Crystal & Space group & System & Method & Em [eV] \\
\hline
ErRbS2 & P63/mmc & S diffusion via vacancies, ion charge: -2, path: the easiest & ML-HSE06 on a learned potential's paths & 1.4 \\
HfMg5N5 & C2/m & N_i migration, path: the easiest & ML-r2SCAN on a learned potential's paths & 1.4 \\
stannous fluoride (SnF2) & I41/amd & F_i migration, ion charge: -1, path: the easiest & ML-HSE06 on a learned potential's paths & 0.2 \\
Bi2Sr2O5 & Pnma & Sr diffusion via vacancies, ion charge: 2, path: the easiest & ML-r2SCAN on a learned potential's paths & 1.3 \\
Zr4CoNiS9 & R3 & S migration by the vacancy mechanism, path: the easiest & ML-r2SCAN+rVV10 on a learned potential's paths & 1.5 \\
TaTe2 & P6222 & Te migration by the vacancy mechanism, path: the easiest & ML-r2SCAN on a learned potential's paths & 1.3 \\
ordered CdSe0.75Te0.25 & P-43m & Te_i migration, path: the easiest & ML-HSE06 on a learned potential's paths & 0.4 \\
SnEr2Ge2 & P4/mbm & Er diffusion via vacancies, path: the easiest & ML-r2SCAN on a learned potential's paths & 1.9 \\
NiSiO3 & P-1 & Ni migration by the vacancy mechanism, charge: 2, path: the easiest & ML-HSE06 on a learned potential's paths & 1.3 \\
strontium titanate (SrTiO3) & Pm-3m & Sr_i migration, ion charge: 2, path: the easiest & ML-HSE06 on a learned potential's paths & 1.1 \\
CaV2O4 & I41/a & Ca migration by the vacancy mechanism, charge: 2, path: the easiest & ML-HSE06 on a learned potential's paths & 0.7 \\
MgIn2O4 & Fd-3m & Mg migration by the vacancy mechanism, charge: 2, path: the easiest & ML-HSE06 on a learned potential's paths & 1.6 \\